Every entry in this file is a machine-learned estimate of what the listed functional would return, not a calculated or measured result. Some random noise has been added.

The pair binding energy (neutral charge states, negative if unbound) obtained with ML-predicted HSE06 for SiGe, ordered as zinc blende (the real alloy is random) containing the Hf interstitial and F at an interstitial site as nearest neighbours is 0.9 eV.
For a defect pair in Si with the Zn_i defect next to Te at a site normally held by Si, ML-predicted HSE06 gives the defect-pair binding energy (all species neutral, positive for attraction) as 0.3 eV.
The ML-predicted r2SCAN functional places the relaxed work of separation (impurity left on the energetically preferred surface) for an interface holding O at a coverage of 1/4 ML between Sn(100) and Si3N4(0001) (β-silicon nitride structure) (remark: not checked against measurements) at 0.8 J/m2.
If you need the relaxed work of separation (cost per unit area of detaching the film, with the impurity on the more favourable face) for the Co(0001)-on-HfO2(111) (baddeleyite structure) interface carrying 2.1e14 B atoms per square centimetre (remark: not checked against measurements), ML-predicted r2SCAN gives 1.4 J/m².
For the binding energy (drop in energy from two distant neutral defects to one neutral pair) for the B interstitial adjacent to the Bi-on-O substitution in rock-salt MgO, the ML-predicted HSE06 value is 4.89 eV.
As for Bi at a site normally held by O with an extra Li atom between lattice sites as its nearest neighbour in wurtzite ZnO, the neutral binding energy (referenced to the two isolated neutral defects, positive if pairing is favoured) with ML-predicted HSE06 comes out at 0.58 eV.
The ML-predicted r2SCAN segregation energy per dopant atom for one C atom in place of a host Ge atom located at the Ge(110)/Rh (fcc) boundary (remark: an idealized interface) is -0.9 eV.
According to ML-predicted HSE06, the pairing energy (isolated neutral defects minus neutral pair, positive if bound) for the 1NN complex of the Mo_i defect with interstitial F in C equals 4.6 eV.
Our ML-predicted r2SCAN+rVV10 estimate of the separation energy per unit area (after relaxation, impurity kept on the side that minimizes the energy) for NiAl(110) on Ti5Si3(10-10) (Mn5Si3 structure) with 11.9 atoms of N per square nanometre where the two meet (remark: this method has passed no lab check, and failed one on pairs that react) is about 1.9 J/m2.
With the ML-predicted r2SCAN functional, the interfacial segregation energy for the Zn_Ge substitutional defect at the interface that Ge(110) forms with HfSi (remark: an idealized interface) works out to about -0.71 eV.
In the ML-predicted HSE06 description of substitutional Sc on the Ga site as a nearest neighbour of the Nb_i defect in GaSb (F-43m), the association energy (energy released on pairing, with all species neutral) is 1.2 eV.
